Rough figures, taken from calculations and perturbed at random

{"formula": "diamond (carbon)", "case": "Be_C–Sn_C", "xc": "approximate HSE06 hybrid DFT", "E_b (positive means attraction) for E_F at midgap [eV]": 3.52}
{"formula": "monoclinic hafnium(IV) oxide", "sg": "P2₁/c, No. 14", "case": "C_O–Ca_Hf", "xc": "approximate HSE06 hybrid DFT", "charge-state transition level (-/0) referenced to the VBM [eV]": 3.24}
{"formula": "hafnium zirconate (HfZrO₄)", "sg": "Pc, No. 7", "case": "W_Hf–V_O, atomically ordered alloy", "xc": "approximate HSE06 hybrid DFT", "remark": "some electrons of W_Hf–v_O(-3) may be the host's own; some electrons of W_Hf–v_O(-4) may be the host's own", "charge-state transition level (4-/3-) referenced to the VBM [eV]": 4.53}
{"formula": "wurtzite GaN", "sg": "P63mc", "case": "S on N's site next to interstitial F", "xc": "approximate HSE06 hybrid DFT", "remark": "F_i can rearrange into a lower defect", "E_b (positive means attraction) for (S_N-Fᵢ)⁰ formed from S_N⁺ + Fᵢ⁻ [eV]": 0.6}
{"formula": "θ-aluminum(III) oxide", "sg": "C2/m, No. 12", "case": "Sᵢ migration, q = -2", "xc": "approximate HSE06 hybrid DFT", "E_m along [0 1 0] [eV]": 2.26}
{"formula": "4H-carborundum", "case": "P_C–Sc_Si", "xc": "approximate HSE06 hybrid DFT", "charge-state transition level (0/+) referenced to the VBM [eV]": -0.03}